Neural-network predictions for possibly hypothetical materials (not first-principles results).

Compound & Symmetry & Case & Theory & Remark & Midgap formation energy [eV] \\
\hline
ScIn$_7$Al$_{24}$P$_{32}$ & P$\bar{4}$3m, cubic & indium vacancy (V$_{In}$), in the growth that favours it most & ML-r²SCAN with HSE06 band edges & further charges may be stable & 3.61 \\
AgCuC$_2$O$_4$ & P$\bar{6}$m2, hexagonal & carbon-on-copper antisite (C$_{Cu}$), in the growth that favours it most & ML-r²SCAN with HSE06 band edges & further charges may be stable & 4.14 \\
V$_2$Te$_2$O$_9$ & P2$_1$/c, monoclinic & vanadium-on-tellurium antisite, in the growth that favours it most & ML-r²SCAN with HSE06 band edges & further charges may be stable & 1.29 \\
potassium metaphosphate & P2$_1$/c, monoclinic & substitutional nitrogen on the oxygen site (N$_{O}$), in the growth that favours it most & ML-r²SCAN with HSE06 band edges & further charges may be stable & 1.16 \\